| Formula | Symmetry | Functional | Result |
|---|---|---|---|
| cubic Rh2Ca | Fd-3m | ML-DFT-r2SCAN | plasma energy ħω_p 4.5 eV |
| tetragonal Al3Ru4Si | P4/mmm | ML-DFT-r2SCAN | plasma energy ħω_p 6.8 eV |
| tetragonal Sr2NiGe2AsPt4 | P-4m2 | ML-DFT-r2SCAN | plasma energy ħω_p 4.0 eV |
| orthorhombic VSi3Ge3W2 | Pmmn | ML-DFT-r2SCAN | plasma energy ħω_p 2.5 eV |
| Tm5Nb4Zn25 | Immm | ML-DFT-r2SCAN | plasma energy ħω_p 2.6 eV |
| monoclinic RbN2H6Te | C2/c | ML-r2SCAN+rVV10 | plasma energy ħω_p 1.9 eV |
| orthorhombic In5Ge2O12 | Cccm | ML-DFT-r2SCAN | plasma energy ħω_p 0.9 eV |
| cubic Nb4CN3 | Pm-3m | ML-DFT-r2SCAN | ħω_p (r²SCAN) 8.9 eV |
| monoclinic AsTeS3 | P2_1/m | ML-DFT-r2SCAN | plasma energy ħω_p 2.1 eV |
| monoclinic AlTi11GeSb2P | Cm | ML-DFT-r2SCAN | plasma energy ħω_p 1.9 eV |
| hexagonal PtZnTi6 | P-6m2 | ML-DFT-r2SCAN | plasma energy ħω_p 2.1 eV |
| monoclinic PtCuCoAl6ZrHf2 | C2 | ML-DFT-r2SCAN | plasma energy ħω_p 2.9 eV |
| orthorhombic ordered Ba0.5Sr2Ca0.5MgPd4 | Pnnm | ML-DFT-r2SCAN | plasma energy ħω_p 3.1 eV |
| tetragonal Rh2Mg2Si | P4/mbm | ML-DFT-r2SCAN | plasma energy ħω_p 4.9 eV |
| orthorhombic PtLuSi | Pnma | ML-DFT-r2SCAN | plasma energy ħω_p 4.3 eV |
| monoclinic TiCrSe4 | P2/m | ML-r2SCAN+rVV10 | plasma energy ħω_p 2.8 eV |
| P3Te4 | C2/m | ML-r2SCAN+rVV10 | plasma energy ħω_p 4.2 eV |
| tetragonal NiMn2CrN | P-4m2 | ML-DFT-r2SCAN | ħω_p (r²SCAN) 3.0 eV |
| La2Pd2Ga | Immm | ML-DFT-r2SCAN | plasma energy ħω_p 3.6 eV |
| Hf2CuGe2 | C2/m | ML-r2SCAN, from the Fermi surface | mean plasma frequency 3.3 eV |
| monoclinic Pb8Ni3Cu9Ga2Ca9 | C2/m | ML-DFT-r2SCAN | plasma energy ħω_p 3.1 eV |
| tetragonal Y2ScN4Ni3 | P-4m2 | ML-DFT-r2SCAN | plasma energy ħω_p 2.4 eV |
| BaCuSi | P-6m2 | ML-DFT-r2SCAN | plasma energy ħω_p 4.3 eV |
| hexagonal ZrScSi | P-62m | ML-DFT-r2SCAN | plasma energy ħω_p 2.2 eV |